Machine-learning estimates, not calculations

Crystal  Symmetry  System  Functional  Result
ferroelectric orthorhombic HfO2  -  nearest-neighbour pair of interstitial O and the W_Hf substitutional defect  estimated HSE06  energy lowering upon pairing, W_Hf(-4) + O_i(-2) → W_Hf–O_i(-6) -0.12 eV
wurtzite AlN  -  one Co atom in an interstitial position and one Y atom in place of a host Al atom side by side  ML-estimated HSE06  binding energy with the Fermi level at mid-gap 0.26 eV
beta-Ga2O3  -  Cl_i defect adjacent to Co at an interstitial site  surrogate HSE06  fixed-charge binding energy (q = +2) 0.07 eV
bulk 2H-MoS2  -  extra Li atom between lattice sites adjacent to substitutional Sc on the Mo site  ML-HSE06  binding energy with pair and constituents neutral 1.95 eV
α-Al2O3  R-3c  Ge at a site normally held by Al in the first coordination shell of one Be atom in place of a host Al atom  estimated HSE06  binding energy (positive if they attract) (Fermi level at the conduction band's bottom) -0.85 eV
bixbyite Sc2O3  -  complex of substitutional Ga on the Sc sublattice and a Mo atom occupying a Sc site  ML-HSE06  binding energy associated with Ga_Sc(0) + Mo_Sc(+3) → Ga_Sc–Mo_Sc(+3) 0.3 eV
wurtzite GaN  P63mc  Hf_Ga-H_i complex  ML-predicted HSE06  pair binding energy at total charge 0 1.19 eV
rutile GeO2  -  O monovacancy immediately neighbouring one C atom in place of a host O atom  ML-predicted HSE06  binding energy associated with C_O(+6) + v_O(+2) → C_O–v_O(+8) -2.94 eV